Estimates for ideal, clean interfaces

rhombohedral trifluoride-type AlF₃(112̄0) with an Au(001) overlayer / surrogate r²SCAN+rVV10 (remark: this method failed a lab check: a work of adhesion's change between two substrates) / W_sep: 0.29 J m-2
PtSi(011) on a Ta(110) substrate / surrogate r²SCAN+rVV10 / W_sep: 3.94 J m-2
LaOCl(001) on a CoO(100) substrate / surrogate r²SCAN+rVV10 / W_sep: 0.54 J m-2
Fm-3m Ag(111) on P63/mmc InSe(0001) / surrogate r²SCAN+rVV10 (remark: this method failed a lab check: work of separation) / W_sep: 0.59 J m-2
Ta₃N₅(110) on an AlGa₃N₄(010) [wurtzite (11-20)] substrate / surrogate r²SCAN+rVV10 / W_sep: 1.79 J m-2
In(110) on a CaAg(010) substrate / surrogate r²SCAN+rVV10 / W_sep: 1.46 J m-2
NbSb₂(101̄) on a ScPt₃(111) substrate / surrogate r²SCAN+rVV10 / W_sep: 2.25 J m-2
Ag₂F(011̄1) on an Os(101̄1) substrate / surrogate r²SCAN+rVV10 / W_sep: 2.5 J m-2